{"formula": "Mn2Co2Ni2GeP", "sg": "P4/nmm, #129", "xc": "ML-r²SCAN", "formation enthalpy [eV/atom]": -0.40}
{"formula": "K2Li(O2)4", "sg": "P-1, #2", "xc": "ML-r²SCAN", "formation enthalpy [eV/atom]": -0.77}
{"formula": "MgZn2Si2", "sg": "I4/mmm", "xc": "ML-r²SCAN", "formation enthalpy [eV/atom]": 0.08}
{"formula": "K2PdSi5S12", "sg": "P4/nbm", "xc": "ML-r²SCAN", "formation enthalpy [eV/atom]": -0.89}
{"formula": "HfYGe", "sg": "P-62m, #189", "xc": "ML-r²SCAN", "formation enthalpy [eV/atom]": -0.67}
{"formula": "Mg2RuAu", "sg": "P4/mmm, #123", "xc": "ML-r²SCAN", "formation enthalpy [eV/atom]": -0.28}
{"formula": "Mg2AgAlS4", "sg": "I-4", "xc": "ML-r²SCAN", "formation enthalpy [eV/atom]": -1.27}
{"formula": "Hf2Mg2PaSiP3N4", "sg": "Immm, #71", "xc": "ML-r²SCAN", "formation enthalpy [eV/atom]": -1.33}